Approximate values from a learned model for materials that may not exist.

1. LiZnP (110) [F-43m]/ZnGa2O4 (111) [Fd-3m] interface: ML-r2SCAN+rVV10 with HSE06 band edges conduction band offset of the film with respect to the substrate 0.57 eV
2. LiF (100) [Fm-3m]/RbSmS2 (10-14) [R-3m] interface: ML-r2SCAN+rVV10 with HSE06 band edges (remark: 4f levels left out) conduction band offset of the film with respect to the substrate 4.21 eV
3. MgTe2O5 (110) [Pbcn]/SnO2 (101) [P42/mnm] interface, coincidence cell 2: ML-r2SCAN+rVV10 with HSE06 band edges conduction band offset of the film with respect to the substrate 2.26 eV
4. TbN (100) [Fm-3m]/BiVO4 (010) [C2/c] interface: ML-r2SCAN+rVV10 with HSE06 band edges (remark: 4f levels left out) conduction band offset of the film with respect to the substrate 0.11 eV
5. P63mc CdS(10-10) on P63/mmc MoSe2(0001), fit 2: ML-r2SCAN+rVV10 with HSE06 band edges conduction band offset of the film with respect to the substrate -0.20 eV
6. ScTaO4 (110) [P2/c]/RuTiO4 (001) [P21] [ferroelectric hafnia (100)] interface: ML-r2SCAN+rVV10 with HSE06 band edges conduction band offset of the film with respect to the substrate 2.48 eV
7. ScPO4 (100) [I41/amd]/TiO2 (110) [P42/mnm] interface: ML-r2SCAN+rVV10 with HSE06 band edges conduction band offset of the film with respect to the substrate 2.42 eV
8. CdP2 (100) [Pna21]/NaErS2 (10-14) [R-3m] interface: ML-r2SCAN+rVV10 with HSE06 band edges (remark: 4f levels left out) conduction band offset of the film with respect to the substrate 0.24 eV